However they are worded, all statements below give machine-learned estimates of the named method's results, not calculations or measurements. Some random noise has been added.

With the surrogate r2SCAN functional, the work of separation for the In(101)/HfSiO4(101) (zircon structure) boundary decorated with O at a dose of 2.3e14 cm^-2 (remark: not checked against measurements) works out to 1.5 J/m2.
Surrogate r2SCAN dopant segregation energy for Sn on the Ge sublattice at the junction of Ta5Si3 and Ge(001) (remark: an idealized interface): about 0.2 eV.
Estimated best-site segregation energy for an interface between Be5Au (relaxed from COD 1510596) and Si(110) containing Se on a host lattice site (remark: an idealized interface) (surrogate r2SCAN): about -2.10 eV.
The surrogate r2SCAN result for the dopant segregation energy (positive if the dopant prefers the semiconductor interior to every interface site) of Ir2Si on SiGe(001) with a single Co interstitial at the interface (remark: an idealized interface) is -2.1 eV.
The surrogate r2SCAN interfacial dopant segregation energy for the Li_i defect in the interfacial region of Pd (fcc)/Si(111) (remark: an idealized interface) is -0.93 eV.
Surrogate r2SCAN interface segregation energy (lowest-energy interface site minus semiconductor bulk site) for the Be_Si substitutional defect at the interface of IrSi (MnP type) on SiGe(001) (remark: an idealized interface): -0.9 eV.
For a layer of Sn(100) on a substrate of Pd2Si(11-21) (Fe2P structure) with 1.08 ML of N sandwiched between them (remark: this method has passed no lab check, and failed one on pairs that react), the relaxed separation work at the surrogate r2SCAN+rVV10 level of theory is 0.9 J/m².
When the HfW2 (relaxed from COD 1538989)/Ge(001) interface with substitutional Mg on the Ge site (remark: an idealized interface) is treated with surrogate r2SCAN, the segregation energy (best interface site versus semiconductor bulk, negative values favour pile-up) is -1.7 eV.
For the interface segregation energy (lowest-energy interface site minus semiconductor bulk site) of an extra Nb atom between lattice sites at the interface that Si(001) forms with CaGe (remark: an idealized interface), surrogate r2SCAN yields about -0.74 eV.
The neutral binding energy (referenced to the two isolated neutral defects, positive if pairing is favoured) for the 1NN complex of one Cr atom in place of a host Zr atom with Cd at a site normally held by Zr in Hf0.5Zr0.5O2 in hafnia's polar orthorhombic form, with Hf and Zr in alternate (001) planes, according to surrogate HSE06, is 1.7 eV.
For a single N interstitial and Re on the Ga sublattice in adjacent positions in the β-Ga2O3 lattice, the surrogate HSE06 association energy (energy released on pairing, with all species neutral) is 2.3 eV.
The surrogate HSE06 value of the pair binding energy (neutral charge states, negative if unbound) for substitutional Mg immediately neighbouring a substitutional Hf atom in silicon is 1.1 eV.
For the pair binding energy for a complex of Ti at an interstitial site and substitutional Sr on the Al site at nearest-neighbour separation in wurtzite AlN (remark: all defects neutral), the surrogate HSE06 value is about 4.90 eV.
Checked the surrogate HSE06 attachment energy (one extra neutral interstitial joining a neutral cluster, positive if bound) for a single Zn3V defect in silicon after capturing an interstitial Co atom and got 2.2 eV.
Within the surrogate HSE06 approximation, the pairing energy (isolated neutral defects minus neutral pair, positive if bound) for the first-neighbour pair formed by an adsorbed H atom and the P_Mo substitutional defect in monolayer MoSe2 takes the value 1.74 eV.
We report the surrogate HSE06 binding energy (separated minus paired, all defects neutral) for the O_i defect as a nearest neighbour of substitutional O on the Ge site in SiGe (F-43m) as about 2.6 eV.
Going by surrogate r2SCAN, the interface segregation energy for the amorphous Ho0.7Si0.3O1.41N0.16/Ge(001) interface with P occupying one Ge site (remark: an idealized interface; a learned potential made the glass) should be about -2.0 eV.
[surrogate r2SCAN+rVV10] The interfacial work of separation for the Au(111)/CuAl2-type Ta2Si(112) stack with H at 0.83 monolayer coverage between the layers (remark: this method has passed no lab check, and failed one on pairs that react) is about 1.5 J/m².
